Estimates, from a fitted model

ML-estimated band gap E_g [electron volts]
monoclinic Ge0.4W1.6S3 [P21/m, No. 11] 0.99
palladium cobalt chloride (Pd0.4Co0.6Cl2) 2.47
monoclinic lithium titanium yttrium oxide (LiTi0.98Y0.02O3) [C2/c, No. 15] 3.46
gadolinium magnesium titanium oxide (Gd2MgTiO6) 4.06
cobalt gallium telluride (CoGa2Te4) 1.00
KCo(SeO3)2 3.65
ZnHg3Se1.9O0.1Cl4 2.28
Rb0.02K1.98S2O7 7.27
Ge0.7Mn0.3O2 2.52
Sr4V2(W2O7)3 1.02
Ca3B2As4 1.37
BaI0.6Br1.4 5.74
vanadium tungsten oxide (V2WO7) 1.28
ScBi2SbO7 2.87
Ag3SeBr 0.83
iron osmium phosphide (Fe0.94Os0.06P4) 0.25